Predictions of a model fitted to DFT for materials that may not exist (not calculations)

When glassy Ga$_{0.63}$In$_{0.37}$O$_{1.5}$ is calculated with ML-DFT-r2SCAN (remark: a learned potential made the glass), the static relative permittivity ε$_r$ is 13.

When an Ag (111) contact to monolayer α-In$_2$Se$_3$ (octahedral In down) is calculated with ML-r2SCAN+rVV10, the unrelaxed work of adhesion is 0.9 J m-2.